Rough figures, taken from calculations and perturbed at random

1. ferroelectric orthorhombic hafnium(IV) oxide, Sr_Hf-Sr_Hf complex: approximate hybrid DFT (HSE06) pair binding energy for Sr_Hf^2- + Sr_Hf^2- -> (Sr_Hf–Sr_Hf)^4- (positive = bound) -0.21 eV